Output of a DFT surrogate for materials that may not exist (not calculations):

ML-DFT-r2SCAN predicts that amorphous Si0.53Zr0.23Ca0.18Y0.06O0.716N0.716 (remark: a learned potential made the glass) has an εs of 13.5.

ML-r2SCAN+rVV10 gives the (110) surface of AmInI6 (americium indium iodide) (C2/c) a work function φ of 6.11 eV.

ML-DFT-r2SCAN predicts that Mn3NbAlSi2 (manganese niobium aluminum silicide) (P2/m) has a plasma frequency of 2.18 eV.

ML-DD-RSH-CAM predicts that Ag on Cd's site in Mg2Cd2Mo2S8O (Cm) (remark: further charges may be stable) has an acceptor ionization energy (0/−1) of 1.05 eV.

ML-r2SCAN+rVV10 with HSE06 band edges gives Fm-3m BaO(100)/Fd-3m ZnGa2O4(100) a barrier height for holes going from BaO to ZnGa2O4 of 2.37 eV.

ML-r2SCAN+rVV10 gives C7H4CoO2S (C2/c) an average electron effective mass of 8.6 mₑ.

ML-RPBE predicts that the (010) surface of Ni4Pd8V11Si (nickel palladium vanadium silicide) (P1) has a RPBE-calculated hydrogen adsorption energy ΔE_H* of -0.41 eV.

ML-DFT-r2SCAN gives the (100) surface of Mo5Ge4 (molybdenum germanide) (Pnma) a work function φ of 4.46 eV.

ML-RPBE gives the (311) surface of Re2GaAlSi2 (Pmma) a RPBE-calculated oxygen adsorption energy ΔE_O* of -0.88 eV.

ML-DFT-r2SCAN gives SnF2 (P42/nmc) a mh* of 1.89 mₑ.

ML-HSE06 + spin-orbit coupling predicts that the junction between ZnTe and GaSb0.875As0.125 on a (110) CdSe substrate (remark: this method failed a lab check) has a barrier height for holes going from ZnTe to GaAs0.125Sb0.875 of -0.77 eV.

ML-DFT-r2SCAN gives Rb2NpZrO6 (Fm-3m) a shear modulus μ of 87 GPa.

ML-r2SCAN+rVV10 predicts that the (11-20) surface of Mg2InSbSe2 (P63mc) has a VBM depth below vacuum of 5.13 eV.

ML-DFT-r2SCAN gives AgFeSe2 (silver iron selenide) (P-42m) (remark: without LO-TO splitting) a highest phonon wavenumber at q = 0 (without LO–TO splitting) of 262 1/cm.

ML-DFT-PBEsol gives the (0001) surface of Y-In compound Y3In (P63/mmc) a surface energy per unit area of 1.03 J/m².

an ML model of a dielectric-dependent hybrid + spin-orbit coupling predicts that Ca0.5Pb0.5SnO3/Ca0.5Pb0.5Sn0.5Ti0.5O3 on SrTiO3(001) (remark: this method failed a lab check) has a barrier height for holes going from Ca0.5Pb0.5SnO3 to Ca0.5Pb0.5Sn0.5Ti0.5O3 of -0.24 eV.

ML-DFT-r2SCAN predicts that Co2TaO4 (cobalt tantalum oxide) (P1) has an estimated E_gap of 0.60 eV.

ML-DFT-HSE06 predicts that the (001) surface of FeCdS2 (Pnma) (from the bulk band edges) has a VBM depth below vacuum of 6.19 eV.

an ML model of the study of adsorption in HSE06+D4 (starting from r2SCAN's structures) gives the (123) surface of HfW2C3 (hafnium tungsten carbide) (Immm) a S adsorption energy (HSE06+D4) of -1.58 eV.

ML-r2SCAN+rVV10 with HSE06 band edges gives Ca_Cs in CsAgO (cesium silver oxide) (I4/mmm) (remark: further charges may be stable) a donor level (+1/0) above Ev of 2.58 eV.

ML-r2SCAN+rVV10 gives amorphous 82.4BaO–17.6Ta2O5 (mol%) (remark: a learned potential made the glass) a density of 6.16 g/cm3.

ML-r2SCAN+rVV10 gives amorphous 56Ta2O5–16.4Al2O3–27.6WO3 (mol%) (remark: a learned potential made the glass) an energy of formation ΔEf of -2.89 eV per atom.

ML-DFT-r2SCAN gives Co2Si5 (cobalt silicide) (P-3m1) an intraband plasma energy at the r2SCAN level of 5.02 eV.

ML-r2SCAN+rVV10 with HSE06 band edges gives monolayer antimonene on W(111) (remark: this method failed a lab check) an electron Schottky barrier of 1.14 eV.